# Properties predicted by machine learning for known or invented materials (not first-principles results)

Gd3GaO6 (space group Cmc21), Ga and Gd on each other's sites, charge: 0 by ML-r²SCAN → site-exchange energy for two neighboring atoms 2.45 eV
BaRhGa3Ge (space group I4/mmm), (116) surface by ML-r²SCAN → γ_surf 0.76 J/m2
Hf2MnTl2S6 (space group C2/m, #12) by ML-r2SCAN+rVV10 → enthalpy of formation -1.35 eV per atom
La5BiSe4 (space group Immm) by ML-r²SCAN → ρ(300 K) 33.8 micro-ohm cm
AgAlSi2O6 (space group C2/c) by ML-HSE06 → enthalpy of formation -2.54 eV per atom
C4H12N10O8 (space group P-1, #2), vacancy-mediated oxygen self-diffusion, ion charge: -2, path: the easiest by ML-r2SCAN on a learned potential's paths → migration energy barrier 0.89 eV
C15H17NO2S(2-21) surface (space group P-1, #2), from the bulk band edges by ML-HSE06 → ionization energy 5.94 eV
K2HgO2 (001) on MgPdF6 (01-12) by ML-r2SCAN+rVV10 (remark: this method failed a lab check) → ideal work of separation (W_sep) 0.60 J/m2
interface of CdS1−xTex (x = 0.875) with Hg0.375Cd0.625S0.3125Te0.6875 on CdTe(110) by ML-HSE06+SOC (remark: this method failed a lab check) → electron barrier from CdS0.125Te0.875 into Hg0.375Cd0.625S0.3125Te0.6875 -0.63 eV
In0.625Al0.375As0.5Sb0.5/In0.5Al0.125Ga0.375Sb on GaSb(110) by ML-HSE06+SOC (remark: this method failed a lab check) → electron barrier from In0.625Al0.375As0.5Sb0.5 into In0.5Al0.125Ga0.375Sb 0.25 eV
LiGeBO4 (space group I-4), (100) surface by ML-r2SCAN+rVV10 → ionization energy 7.84 eV
Si0.7Al0.3O1.85 deposited on Ge by ML-r2SCAN with hybrid band edges (remark: a learned potential made the glass; this method failed a lab check) → conduction band offset (CBO, Si0.7Al0.3O1.85 minus Ge) 4.27 eV